Compound; Space group; System; Theory; Lattice thermal conductivity without isotope scattering [W/(m·K)]
triclinic S2O3F2; P-1; at 300 kelvin; ML-r²SCAN+rVV10; 1.2